{"formula": "Li2CaSiO4 (lithium calcium orthosilicate)", "sg": "I-42m", "xc": "ML-r2SCAN+rVV10", "shear modulus [GPa]": 63}
{"formula": "Ga2Ni4O", "sg": "I4/mmm", "xc": "ML-r2SCAN meta-GGA", "shear modulus [GPa]": 57}
{"formula": "C2Cr2HgO3", "sg": "P6_3/mmc", "xc": "ML-r2SCAN meta-GGA", "shear modulus [GPa]": 30.9}
{"formula": "Rh4Sb3Se2", "sg": "P4/mmm", "xc": "ML-r2SCAN meta-GGA", "shear modulus [GPa]": 43.7}
{"formula": "AlIr2Os3Th4Zn", "sg": "P4mm", "xc": "ML-r2SCAN meta-GGA", "shear modulus [GPa]": 48.2}
{"formula": "Cu3Ni2Zn3", "sg": "Pmmm", "xc": "ML-r2SCAN meta-GGA", "shear modulus [GPa]": 60}
{"formula": "BaIn2Ir", "sg": "Cmcm", "xc": "ML-r2SCAN meta-GGA", "shear modulus [GPa]": 25.1}
{"formula": "HfSb", "sg": "Pnma", "xc": "ML-r2SCAN meta-GGA", "shear modulus [GPa]": 52}
{"formula": "Am3N4Y", "sg": "Cmmm", "xc": "ML-r2SCAN meta-GGA", "shear modulus [GPa]": 85}
{"formula": "C3Ga2N5P3Zr4", "sg": "P1", "xc": "ML-r2SCAN+rVV10", "shear modulus [GPa]": 78}
{"formula": "Ba2Ge3O14PbTi4", "sg": "Pm", "xc": "ML-r2SCAN meta-GGA", "shear modulus [GPa]": 37.4}
{"formula": "Dy2PdGeO6", "sg": "P-1", "xc": "ML-r2SCAN meta-GGA", "shear modulus [GPa]": 65}
{"formula": "Ca3F20NiY4", "sg": "C2/m", "xc": "ML-r2SCAN meta-GGA", "shear modulus [GPa]": 41.3}
{"formula": "AuMg5Pd4", "sg": "P3", "xc": "ML-r2SCAN meta-GGA", "shear modulus [GPa]": 32.4}
{"formula": "AcCo4La3Li2", "sg": "R-3m", "xc": "ML-DFT-LDA", "shear modulus [GPa]": 15.2}
{"formula": "Li15N11S3Y4Zn6", "sg": "P-1", "xc": "ML-r2SCAN meta-GGA", "shear modulus [GPa]": 74}
{"formula": "Al9CsIr2", "sg": "I4_1/amd", "xc": "ML-r2SCAN meta-GGA", "shear modulus [GPa]": 54}
{"formula": "Li4P2Ra", "sg": "R-3m", "xc": "ML-r2SCAN meta-GGA", "shear modulus [GPa]": 30.2}
{"formula": "CsInSe2", "sg": "C2/c", "xc": "ML-r2SCAN meta-GGA", "shear modulus [GPa]": 7.0}
{"formula": "ordered LaIn0.75Ga0.25", "sg": "P4/mmm", "xc": "ML-r2SCAN meta-GGA", "shear modulus [GPa]": 22.1}
{"formula": "Au12CaCu6Pd14", "sg": "P4/mmm", "xc": "ML-r2SCAN meta-GGA", "shear modulus [GPa]": 39.3}
{"formula": "Cu5Ga2Zn2", "sg": "C2/m", "xc": "ML-r2SCAN meta-GGA", "shear modulus [GPa]": 38.0}
{"formula": "InO8ScV2", "sg": "I-4m2", "xc": "ML-r2SCAN meta-GGA", "shear modulus [GPa]": 55}
{"formula": "Fe4Ga2ScTi", "sg": "P-1", "xc": "ML-DFT (PBEsol)", "shear modulus [GPa]": 69}